Estimated by a model fitted to DFT

KF(100) (Fm-3m) covered by AlGaAs<sub>2</sub>(001) (P-4m2) [zincblende (100)]; estimated r2SCAN+rVV10; ideal work of separation 0.36 J/m²
Pmmn Cu3Al(100) on P-3m1 Ni2In3(10-10); estimated r2SCAN+rVV10; ideal work of separation 2.79 J/m²